Machine-learning estimates, not calculations

[ML-HSE06 hybrid DFT] zinc-blende InP (space group F-43m), Mg on In's site next to Sb on In's site: binding energy Eb (isolated defects minus complex) for EF at the CBM = 0.33 eV
[surrogate HSE06 hybrid DFT] α-alumina (space group R-3c, #167), O-site F next to interstitial N: binding energy Eb (isolated defects minus complex) for F_O^+ + N_i^0 ⇌ (F_O-N_i)^+ = 0.3 eV
[ML-predicted HSE06 hybrid DFT] rutile TiO2 (space group P42/mnm), C on O's site next to Sc on Ti's site: binding energy Eb (isolated defects minus complex) for neutral defects = 2.38 eV
[ML-predicted HSE06 hybrid DFT] monoclinic zirconia, Zr-site Mo next to Zr-site Zn (remark: shallow levels aren't counted): donor level (0/+) above Ev = 0.83 eV
[estimated HSE06 hybrid DFT] hexagonal lanthanum oxide (space group P-3m1, #164), La-site As next to O-site F: binding energy Eb (isolated defects minus complex) for As_La^2+ + F_O^+ ⇌ (As_La-F_O)^3+ = 0.18 eV
[ML-estimated HSE06 hybrid DFT] sinoite (disilicon dinitride oxide), Si-site Cu next to O-site Te (remark: shallow levels aren't counted): donor level (0/+) above Ev = 1.66 eV
[estimated HSE06 hybrid DFT] WS2 (space group P63/mmc), Si migration by the interstitial mechanism, bulk 2H, charge 0: migration barrier = 0.88 eV
[ML-estimated HSE06 hybrid DFT] ordered zinc blende Si0.5Ge0.5, interstitial Co diffusion, neutral: migration barrier = 0.39 eV
[estimated HSE06 hybrid DFT] 4H-silicon carbide, C-site Ag next to interstitial F (remark: shallow levels aren't counted): donor level (0/+) above Ev = 1.07 eV
[ML-estimated HSE06 hybrid DFT] rutile germanium dioxide, Ge-site As next to O-site Cl: binding energy Eb (isolated defects minus complex) for EF at the VBM = -0.52 eV
[ML-estimated HSE06 hybrid DFT] alpha-quartz silica (space group P3221, #154), Si-site P next to interstitial vanadium: binding energy Eb (isolated defects minus complex) for P_Si^- + vanadium_i^0 ⇌ (P_Si-vanadium_i)^- = 1.55 eV
[ML-HSE06 hybrid DFT] ceria (CeO2) (space group Fm-3m, #225), Ce-site In next to an O vacancy defect (remark: shallow levels aren't counted): double donor level (+/2+) above Ev = 0.52 eV
[ML-predicted HSE06 hybrid DFT] α-calcium fluoride, Ca-site P next to a F self-interstitial (remark: shallow levels aren't counted): transition level (4−/2−) above Ev = 8.32 eV
[ML-estimated r2SCAN meta-GGA] silicon, interstitial Sb diffusion, -1 charge state: migration barrier = 0.86 eV
[ML-predicted HSE06 hybrid DFT] rutile tin dioxide (space group P42/mnm, #136), Sn-site Be next to interstitial Cu (remark: shallow levels aren't counted): donor level (0/+) above Ev = 1.3 eV
[surrogate HSE06 hybrid DFT] IGZO (space group P2/m, #10), Ga-site Be next to Ga-site Sr, atomically ordered alloy (remark: shallow levels aren't counted): double acceptor level (2−/−) above Ev = 1.53 eV